Thanks — so Cs₂K₀.₁Hg₀.₉Se₂H₄O₂ has an ML-estimated band gap energy of 1.3 electronvolts, right?